Crystal & Symmetry & Case & Method & Remark & Transition level ε(0/+) measured from the VBM [eV] \\
\hline
BeTe (beryllium telluride) & No. 216 & Be self-interstitial (Be$_\text{i}$) & ML-DD-RSH-CAM & further charges may be stable & 1.93 \\